Output of a DFT surrogate for known or invented materials (not first-principles results).

* Pm-3m Ba3SnO(110) on I222 Ag2BaSnSe4(010): ML-r2SCAN+rVV10 with HSE06 band edges (remark: this method failed a lab check) φ_Bn 0.17 eV
* Td-WTe2 (001)/cubic NdSe (100) interface: ML-r2SCAN+rVV10 (remark: this method failed a lab check) work of separation 0.98 J/m²
* strontium in titanium at 600 K: ML-DFT-r2SCAN grain-boundary segregation free energy ΔG_seg -0.49 eV
* magnesium in copper at 900 K: ML-DFT-r2SCAN grain-boundary segregation free energy ΔG_seg -0.44 eV
* Ga1 Ni2 Y2 (Immm): ML-DFT-r2SCAN estimated electronic band gap 0.00 eV
* Au1 F1 O2 Sr2 (R-3m): ML-r2SCAN+D4 estimated electronic band gap 3.08 eV
* Hf1 O4 Th1(101) (I41/a), from the bulk band edges: ML-DFT-r2SCAN E_vac − E_VBM 6.11 eV
* Al1 Cr1 F6 In1 (C2): ML-r2SCAN+U estimated electronic band gap 2.35 eV